Learned estimates of DFT results for possibly hypothetical materials.

Calculations on the R-3m AgScO2(11-20)/Pnma BaCu2Se2(101) heterointerface, coincidence cell 2 with ML-r2SCAN+rVV10 with HSE06 band edges yield a VBM of AgScO2 relative to BaCu2Se2 of -1.61 eV.
Calculations on Mn8Rh (I4/mmm) with ML-PBEsol yield a resistivity ρ at 300 K of 56 micro-ohm cm.
Calculations on C4H8AgBF4S2 (P-1) with ML-r2SCAN+rVV10 yield an effective mass of electrons of 2.46 m_0.
With ML-r2SCAN, we obtain for CsGa6Ti12B32 (P6/mmm) a predicted Eg of 0.00 eV.
With ML-r2SCAN+rVV10 with HSE06 band edges, we obtain for Pm-3m PdCu3(100) on Pnma YScO3(001) (remark: this method failed a lab check) a Schottky barrier height for electrons of 3.38 eV.
With ML-r2SCAN+rVV10 with HSE06 band edges, we obtain for monolayer Bi2Te3 on Pd(111) (remark: this method failed a lab check) a Schottky barrier height for electrons of -0.41 eV.
Calculations on amorphous Si52Te48 with ML-r2SCAN+rVV10 (remark: a learned potential made the glass) yield a tensile modulus of 30.3 GPa.
With ML-r2SCAN, we obtain for IrPt2Zn6 (C2/m) a ħω_p of 5.55 eV.
With ML-r2SCAN with HSE06 band edges, we obtain for an InP3/Ge(111) Schottky contact (remark: this method failed a lab check) a Schottky barrier height for electrons of 0.47 eV.
Calculations on Co3Mn3S8 (R-3m) with ML-r2SCAN yield a ħω_p of 1.76 eV.
Calculations on a ZrIr2/CdTe(001) Schottky contact with ML-r2SCAN yield an interface energy of 0.90 J/m².
Calculations on Mg8V5O16 (Cm) with ML-r2SCAN+U yield an effective mass of electrons of 13.6 m_0.